Learned estimates of DFT results (not first-principles results)

With ML-DFT (r2SCAN), we obtain for Cr2Ga3O9Sc in P6_3cm (temperature: 300) an average lattice thermal conductivity κL at 300 K without isotope scattering (Boltzmann transport equation, r2SCAN) of 13.6 W/m·K.